Machine-learning estimates, not calculations

compound  space group  case  method  remark  result
3C-SiC  F-43m  Sn_C-Na_i complex  surrogate HSE06  -  binding energy (positive if they attract) (Sn_C(0) + Na_i(+1) → Sn_C–Na_i(+1)) 0.41 eV
diamond cubic Si  Fd-3m  complex of a C atom occupying a Si site and interstitial Si  ML-HSE06  -  binding energy in the neutral charge state 1.39 eV
monoclinic HfO2  P21/c  nearest-neighbor pair of a missing hafnium atom and a La_Hf substitution  surrogate HSE06  shallow levels aren't counted  -3/-5 level below the conduction band minimum 3.13 eV
zircon-type ZrSiO$_4$  -  diffusion of interstitial vanadium, q=+2  ML-DFT (r2SCAN)  -  migration barrier 0.98 eV